These calculated values have been blurred a little, so none is exact

* monoclinic HfO2 (P21/c), nearest-neighbor pair of a missing O atom and Sc in place of one Hf atom: approximate HSE06 binding energy (positive if they attract) (Sc_Hf(-1) + v_O(0) → Sc_Hf–v_O(-1)) 0.14 eV
* α-Al2O3, Ge_Al substitutional defect in the first coordination shell of Ga on the Al sublattice: approximate HSE06 complex binding energy with E_F at mid-gap 0.46 eV